Neural-network predictions (not calculations):

* interface of In0.25Al0.75N with In0.0625Ga0.9375N on a (10−10) GaN substrate: ML-HSE06+SOC (remark: this method failed a lab check) valence-band offset (first layer minus the second layer) -0.28 eV
* Ba2ZnO3(010) grown on InGaZnO4(11-20): ML-r²SCAN+rVV10 (remark: this method failed a lab check) ideal work of separation 1.18 J/m2
* Sc4C3 (I-43d), migration of the Sc vacancy, ion charge: 3, path: the easiest: ML-r²SCAN on a learned potential's paths migration energy 0.92 eV
* HgCa2Si (Fm-3m), interchange of one Si atom and one Hg atom, charge: 0: ML-DFT-r2SCAN formation energy of a close antisite pair 0.26 eV
* PtPd2Ag6Co3S12 (Pnnm): ML-DFT-r2SCAN predicted bandgap energy 0.00 eV
* Ta2Hf2C3(001) surface (C2/m): ML-DFT-r2SCAN γ_surf 2.51 J/m2
* Nb(110) on PbWO4(101) (scheelite structure): ML-r²SCAN+rVV10 (remark: this method failed a lab check) ideal work of separation 1.36 J/m2
* Hg4Zn2MnBaS9 (P2), at T = 300 K: ML-r²SCAN+rVV10 phonon thermal conductivity of the isotopically pure crystal 0.70 W/(m·K)